A fitted model's guesses for known or invented materials (not simulated directly).

Formula	Method	Remark	Result
Nb3Pt on 6H-SiC(000-1)	ML-r2SCAN with HSE06 band edges	this method failed a lab check	ΦBn 0.9 eV
monolayer SnO on a Nb2CS2 electrode	ML-r2SCAN+rVV10 with HSE06 band edges	this method failed a lab check	ΦBn 3.1 eV
amorphous Hf0.7Y0.3O1.85 on monolayer WSe2	ML-r2SCAN with hybrid band edges	a learned potential made the glass; this method failed a lab check	electron barrier height 2.0 eV
crystalline Ta3ScN4/amorphous HfO2	ML-r²SCAN	a learned potential made the glass	unrelaxed Wad 1.6 J m-2